Within ML-r2SCAN+U, In2CrSbO8 (space group Cmmm) (at 300 K) is found to have a κ$_{L}$ (isotopically pure) of 12.8 W m-1 K-1.
C3 O10 Ti8 (space group C222$_{1}$, no. 20) was studied in ML-r²SCAN, where its estimated band gap equals 0.21 eV.
C$_{4}$H$_{12}$CaO$_{10}$ (space group P-1, no. 2) was studied in ML-HSE, where its estimated band gap equals 6.32 eV.
Within ML-HSE, Se18H9BBrF2N3 (space group P-1) is found to have an estimated band gap of 2.21 eV.
Within ML-r²SCAN, F8 Hf1 Sn1 (space group P2$_{1}$/c, no. 14) is found to have a static ε$_{r}$ of 7.1.
Within ML-r2SCAN+rVV10, the Nb$_{2}$Se(100)/AlGaN$_{2}$(100) [wurtzite (11-20)] interface (remark: this method failed a lab check) is found to have an interface separation energy of 1.54 J m⁻².
C$_{12}$H$_{14}$N$_{4}$O$_{5}$ (space group P-1, no. 2) was studied in ML-r²SCAN (remark: without LO-TO splitting), where its ω$_{max}$(Γ) equals 3360 cm-1.
Within ML-r²SCAN, the (121) surface of Cu4MgO5 (space group I4/m) (from the bulk band edges) is found to have an IP of 5.14 eV.